Estimates for ideal, clean interfaces

Formula, Theory, Ideal work of separation [J/m²]
BaS3(100) [P-421m]/TiPtSn(100) [F-43m] stack, estimated r2SCAN+rVV10, 1.78